Estimates from a network trained on simulations for known or invented materials (not first-principles results).

Calculations on Ba5Ta5Co8P8 (I4/m, No. 87) with ML-DFT-r2SCAN yield a bare plasma frequency ωpl of 1.6 eV.
With ML-r²SCAN+rVV10, we obtain for CrHfSe4 (C2/m, No. 12) a bare plasma frequency ωpl of 2.5 eV.
With ML-DFT-r2SCAN, we obtain for Pt2BeGa2 (P-3m1, No. 164) a bare plasma frequency ωpl of 6.4 eV.
With ML-r²SCAN, from the Fermi surface, we obtain for V2FeNi9 (P4/mmm) an average plasma frequency of 2.3 eV.
With ML-DFT-r2SCAN, we obtain for Ba8Pd2Ag (C2/m, No. 12) a bare plasma frequency ωpl of 1.6 eV.
Calculations on CuSbAsPd4Au2 (Pc, No. 7) with ML-DFT-r2SCAN yield a bare plasma frequency ωpl of 4.2 eV.
Calculations on Sn6Pd2Pt (P-3m1, No. 164) with ML-DFT-r2SCAN yield a bare plasma frequency ωpl of 5.8 eV.
Calculations on Ca2Au4Ga3 (Cmce) with ML-DFT-r2SCAN yield a bare plasma frequency ωpl of 4.3 eV.
With ML-DFT-r2SCAN, we obtain for Au2RhPd3Al4 (P-4m2, No. 115) a bare plasma frequency ωpl of 5.6 eV.
With ML-DFT-r2SCAN, we obtain for SrAg2Al2 (P4/nmm, No. 129) a bare plasma frequency ωpl of 5.3 eV.
Calculations on NiMnTe (F-43m, No. 216) with ML-DFT-r2SCAN yield a bare plasma frequency ωpl of 1.6 eV.
With ML-DFT-r2SCAN, we obtain for LiNi3Al2 (P4/mmm, No. 123) a bare plasma frequency ωpl of 5.7 eV.